Predictions of a model fitted to DFT for known or invented materials (not calculations).

Formula	Symmetry	Functional	Estimated band-gap energy [eV]
CaBaRhBe	Amm2	ML-r2SCAN meta-GGA	0.00